# Neural-network predictions for real and hypothetical materials (not calculations)

ML-r2SCAN+rVV10 run on orthorhombic GePTe (space group Pnna, no. 52) finished: bulk modulus = 24.4 GPa
ML-r²SCAN run on orthorhombic K3MoO3F3 (space group P212121, no. 19) (remark: without LO-TO splitting) finished: highest Γ-point phonon frequency = 936 cm^-1